Surrogate-model predictions

Formula	Symmetry	System	Method	Result
monoclinic HfO<sub>2</sub>	P2<sub>1</sub>/c, No. 14	vanadium interstitial adjacent to C incorporated on the O sublattice	ML-predicted HSE06	binding energy of the complex (energy released on pairing) for (C<sub>O</sub>–vanadium<sub>i</sub>)<sup>2-</sup> formed from C<sub>O</sub><sup>2-</sup> + vanadium<sub>i</sub><sup>0</sup> 0.73 eV
2H-AlN	-	N<sub>i</sub>-Li<sub>Al</sub> associate	ML-HSE06	binding energy of the complex (energy released on pairing) for neutral pair from neutral constituents 3.68 eV
monoclinic ordered Hf<sub>0.5</sub>Zr<sub>0.5</sub>O<sub>2</sub>	Pc, No. 7	P<sub>Zr</sub>-In<sub>Hf</sub> associate, chemically ordered alloy	ML-predicted HSE06	binding energy of the complex (energy released on pairing) for (In<sub>Hf</sub>–P<sub>Zr</sub>)<sup>2-</sup> formed from In<sub>Hf</sub><sup>1-</sup> + P<sub>Zr</sub><sup>1-</sup> 0.11 eV
cubic diamond (C)	-	V<sub>C</sub>-Cl<sub>C</sub> associate	estimated HSE06	binding energy of the complex (energy released on pairing) for (Cl<sub>C</sub>–V<sub>C</sub>)<sup>1-</sup> formed from Cl<sub>C</sub><sup>0</sup> + V<sub>C</sub><sup>1-</sup> 8.79 eV
alpha-Al<sub>2</sub>O<sub>3</sub>	R-3c, No. 167	H<sub>i</sub>-Sn<sub>Al</sub> associate	estimated HSE06	binding energy of the complex (energy released on pairing) for neutral pair from neutral constituents 2.77 eV
quartz (SiO<sub>2</sub>)	P3<sub>2</sub>21, No. 154	vanadium interstitial adjacent to Zr incorporated on the Si sublattice	estimated HSE06	binding energy of the complex (energy released on pairing) for E<sub>F</sub> = E<sub>v</sub> + E<sub>g</sub>/2 0.4 eV
tetragonal GeO<sub>2</sub>	-	Te<sub>O</sub>-Al<sub>Ge</sub> associate	ML-estimated HSE06	binding energy of the complex (energy released on pairing) for neutral pair from neutral constituents 1.77 eV
zinc-blende GaAs	F-43m, No. 216	La<sub>Ga</sub>-Al<sub>Ga</sub> associate	ML-predicted HSE06	binding energy of the complex (energy released on pairing) for neutral pair from neutral constituents 0.05 eV
beta-SiC	-	Si<sub>i</sub>-Ge<sub>C</sub> associate	ML-predicted HSE06	binding energy of the complex (energy released on pairing) for n-type limit, E<sub>F</sub> = E<sub>c</sub> 0.18 eV
zinc-blende InP	F-43m	As on In's site next to Zr on In's site	estimated HSE06	binding energy of the complex (energy released on pairing) for neutral pair from neutral constituents 0.24 eV
B4 ZnO	-	Zn<sub>O</sub>-In<sub>Zn</sub> associate	ML-predicted HSE06	binding energy of the complex (energy released on pairing) for p-type limit, E<sub>F</sub> = E<sub>v</sub> -1.63 eV
rutile TiO<sub>2</sub>	-	C<sub>i</sub>-In<sub>Ti</sub> associate	ML-HSE06	binding energy of the complex (energy released on pairing) for neutral pair from neutral constituents 2.62 eV
monoclinic InGaZnO<sub>4</sub>	P2/m, No. 10	Ti<sub>Ga</sub>-Li<sub>In</sub> associate, chemically ordered alloy	estimated HSE06	binding energy of the complex (energy released on pairing) for (Li<sub>In</sub>–Ti<sub>Ga</sub>)<sup>0</sup> formed from Li<sub>In</sub><sup>1-</sup> + Ti<sub>Ga</sub><sup>1+</sup> 0.48 eV
diamond cubic Si	Fd-3m, No. 227	Se<sub>Si</sub>-Ga<sub>Si</sub> associate	estimated HSE06	binding energy of the complex (energy released on pairing) for n-type limit, E<sub>F</sub> = E<sub>c</sub> 0.75 eV
zinc-blende Si<sub>0.5</sub>Ge<sub>0.5</sub>	-	O<sub>Ge</sub>-C<sub>Ge</sub> associate, chemically ordered alloy	surrogate HSE06	binding energy of the complex (energy released on pairing) for (C<sub>Ge</sub>–O<sub>Ge</sub>)<sup>0</sup> formed from C<sub>Ge</sub><sup>0</sup> + O<sub>Ge</sub><sup>0</sup> 0.5 eV
monoclinic ZrO<sub>2</sub>	-	Mg<sub>Zr</sub>-Be<sub>Zr</sub> associate	ML-estimated HSE06	binding energy of the complex (energy released on pairing) for neutral pair from neutral constituents 1.4 eV